Estimates, from a fitted model

Columns: ML-estimated E_g [electronvolts]; ML-estimated Debye temperature [K]; ML-estimated linear coefficient of thermal expansion [10⁻⁶/K]
Al0.99Cd0.01As0.99Te0.01 = 2.23 379 4.3
In2Tl2Te3Se (C2/c) = 0.85 137 11.5
K5Mn2BH22 = 4.01 324 31.6
Y2MnO4 = 3.77 467 7.6
Tl2Hg2.95Cd0.05Se4 = 1.54 114 22.1
Mo0.7W0.3O2 = 0.86 520 5.4
K9Mn2V3Te2S12 = 1.54 206 24.1
PdSe1.7S0.3 = 0.63 200 2.7
BiOBr0.79I0.21 = 2.07 162 21.5
Mo0.9W0.1S2 = 1.94 303 7.6
Y2Cu0.1Ni0.9MnO6 = 1.58 487 9.9
LaNi2Se0.1O4.9 = 0.74 408 11.1
BaCdGeS4 (Ama2) = 3.33 227 11.9
TlBi0.5Sb0.5Te2 = 0.12 158 19.7
HfEuGeCu2Se6 = 1.51 209 11.2
Na6In4Hg5Te14 = 1.17 132 20.0
Sr2Ca2B4O10 = 6.26 460 11.2
Er3B(STe)3 = 1.30 202 12.0
TmNiS3 (P21/c) = 0.52 321 13.2
Ba0.92Mg0.08Fe2S3 = 0.21 250 14.7
Na0.8CuS = 1.76 305 26.9
Al0.75Fe0.25OBr = 2.85 261 11.4
La3Lu0.6Al0.4FeS7 = 1.45 271 11.1
CrRuO3 = 0.74 539 7.4
In0.9Cr0.1AgS2 = 1.78 205 6.6
FeTe0.86S0.14 = 0.50 200 18.0
K1.25Bi7.1Tb0.15Pb3.5Se15 = 0.50 167 17.2
CuNiIn0.6C3.4N4 = 2.63 230 10.3
Rb2TiCu2O4 = 2.69 263 19.0
CsMg0.23W1.77O6 (Fd-3m) = 3.46 290 11.3
K2Ti0.99Er0.01Cl6 (Fm-3m) = 2.42 200 36.0
NiH2SeO5 = 3.98 403 16.9